# Surrogate-model predictions for possibly hypothetical materials (not first-principles results)

| Crystal | Symmetry | System | Method | Electron work function [eV] |
|---|---|---|---|---|
| Ca12Ni9Sb16Pd3 | #63 | (061) surface | ML-r2SCAN meta-GGA | 3.86 |
| Nb6RhSb | #200 | (110) surface | ML-r²SCAN+rVV10 | 4.03 |